Machine-learning estimates, not calculations

| Crystal | Space group | Case | Functional | Remark | Transition level above valence band (+2/+1) [eV] |
|---|---|---|---|---|---|
| 4H-carborundum | No. 186 | sulfur dopant on a silicon site paired with an iron interstitial defect (S_Si–Fe_i) | ML-estimated HSE | shallow levels aren't counted | 1.62 |